Estimates for ideal, clean interfaces

LiTl (111) (Pm-3m)/Ru (10-11) (P6<sub>3</sub>/mmc) interface
functional: ML-r²SCAN+rVV10
work of separation per unit area: 2.74 J m⁻²

Nb<sub>5</sub>B<sub>6</sub> (010) (Cmmm)/Ni<sub>3</sub>P (110) (I-4) interface
functional: ML-r²SCAN+rVV10
work of separation per unit area: 4.15 J m⁻²

Pm-3m TaIr3(100) on Fd-3m ScNi2(100)
functional: ML-r²SCAN+rVV10
work of separation per unit area: 4.59 J m⁻²

Bi<sub>2</sub>Te<sub>3</sub> (0001) (R-3m)/Cs<sub>2</sub>HgO<sub>2</sub> (101) (I4/mmm) interface
functional: ML-r²SCAN+rVV10
work of separation per unit area: 0.2 J m⁻²

TaN (10-11) (P-6m2)/BaGeO<sub>3</sub> (001) (P2<sub>1</sub>2<sub>1</sub>2<sub>1</sub>) interface
functional: ML-r²SCAN+rVV10
remark: this method failed a lab check: work of separation
work of separation per unit area: 1.51 J m⁻²

CdCN<sub>2</sub> (01-12) (R-3m)/MgS (100) (Fm-3m) interface
functional: ML-r²SCAN+rVV10
work of separation per unit area: 0.48 J m⁻²

P63/mmc Co(0001) on Pnma PbBi2S4(001)
functional: ML-r²SCAN+rVV10
remark: this method failed a lab check: work of separation
work of separation per unit area: 1.88 J m⁻²

I4/mmm WSi2(101) on P213 CoSi(111)
functional: ML-r²SCAN+rVV10
work of separation per unit area: 3.9 J m⁻²

Mo<sub>2</sub>GaC (10-12) (P6<sub>3</sub>/mmc)/SrPd<sub>2</sub> (110) (Fd-3m) interface
functional: ML-r²SCAN+rVV10
work of separation per unit area: 2.69 J m⁻²

Pmmn RuB2(110) on I-42d AgInS2(110)
functional: ML-r²SCAN+rVV10
remark: this method failed a lab check: work of separation
work of separation per unit area: 1.64 J m⁻²

HgCdO<sub>2</sub> (11-1) (C2/m)/CaBr<sub>2</sub> (100) (Pnnm) interface
functional: ML-r²SCAN+rVV10
work of separation per unit area: 0.53 J m⁻²

Pa-3 SrN2O6(110) on F-43m ScNiBi(110)
functional: ML-r²SCAN+rVV10
work of separation per unit area: 0.8 J m⁻²

Fe<sub>2</sub>B (101) (I4/mcm)/GeTe (11-20) (R3m) interface
functional: ML-r²SCAN+rVV10
remark: this method failed a lab check: work of separation
work of separation per unit area: 1.97 J m⁻²

Bi<sub>2</sub>Al<sub>4</sub>O<sub>9</sub> (010) (Pbam)/AlGaAs<sub>2</sub> (100) (P-4m2) [zincblende (110)] interface
functional: ML-r²SCAN+rVV10
work of separation per unit area: 0.81 J m⁻²

VN (100) (Fm-3m)/CuGaO<sub>2</sub> (11-20) (R-3m) interface
functional: ML-r²SCAN+rVV10
remark: this method failed a lab check: work of separation
work of separation per unit area: 1.38 J m⁻²

Rb<sub>2</sub>PtC<sub>2</sub> (10-10) (P-3m1)/CuCl (110) (F-43m) interface
functional: ML-r²SCAN+rVV10
work of separation per unit area: 0.49 J m⁻²

Pt<sub>3</sub>Ge (101) (I4/mcm)/LaZn<sub>5</sub> (11-21) (P6/mmm) interface
functional: ML-r²SCAN+rVV10
work of separation per unit area: 3.42 J m⁻²

TiGe<sub>2</sub> (010) (Fddd)/Tc (0001) (P6<sub>3</sub>/mmc) interface
functional: ML-r²SCAN+rVV10
work of separation per unit area: 3.3 J m⁻²

ScNi<sub>2</sub> (110) (Fd-3m)/KErTe<sub>2</sub> (10-14) (R-3m) interface
functional: ML-r²SCAN+rVV10
remark: this method failed a lab check: work of separation
work of separation per unit area: 1.55 J m⁻²

Ru (0001) (P6<sub>3</sub>/mmc)/CaP (10-10) (P-62m) interface
functional: ML-r²SCAN+rVV10
remark: this method failed a lab check: work of separation
work of separation per unit area: 2.77 J m⁻²

Ba<sub>3</sub>P<sub>2</sub>O<sub>8</sub> (01-15) (R-3m)/ZnS (100) (F-43m) interface
functional: ML-r²SCAN+rVV10
work of separation per unit area: 0.78 J m⁻²

HoTl (110) (Pm-3m)/WC (10-10) (P-6m2) interface
functional: ML-r²SCAN+rVV10
work of separation per unit area: 3.2 J m⁻²

TbTe (100) (Fm-3m)/Ba<sub>2</sub>Nb<sub>5</sub>O<sub>9</sub> (001) (P4/mmm) interface
functional: ML-r²SCAN+rVV10
work of separation per unit area: 1.65 J m⁻²

CaGeN<sub>2</sub> (001) (I-42d)/SrN<sub>2</sub>O<sub>6</sub> (100) (Pa-3) interface
functional: ML-r²SCAN+rVV10
work of separation per unit area: 1.21 J m⁻²